Machine-learning estimates, not calculations

Al2O3 (space group R-3c), diffusing Lu interstitials in the +1 charge state, corundum; ML-predicted r2SCAN; energy barrier for diffusion (excluding formation): 2.48 eV